# Surrogate-model predictions for real and hypothetical materials (not first-principles results)

amorphous Si68Al32 oxynitride with 30% N by ML-r2SCAN+rVV10 (remark: a learned potential made the glass) -> Young's modulus 137 GPa
SrRhZn2Al (Imm2) by ML-DFT-r2SCAN -> Drude plasma energy ħΩ_p 5.06 eV
orthorhombic MoSr₃O₆ (No. 36) by ML-DFT-HSE06 -> predicted energy gap 3.40 eV
monolayer WSi2N4 on Ru(10-10) by ML-r2SCAN+rVV10 -> rigid work of separation 0.61 J m-2
Ga₆Si₁₀Te₆₄S₂₀ glass by an ML model of a learned potential -> density ρ 4.71 g/cm^3
cubic Zr₃Lu₂Ca₃O₁₂ (No. 230) by ML-DFT-r2SCAN -> G 41.6 GPa
Y0.5Bi0.5GaO3/BaZrO3 on PbZrO3(001) by an ML model of a dielectric-dependent hybrid+SOC (remark: this method failed a lab check) -> VBO (Y₀.₅Bi₀.₅GaO₃ relative to BaZrO₃) 1.02 eV
orthorhombic Fe₃LuO₆ (No. 36) by ML-DFT-r2SCAN -> εs 16.8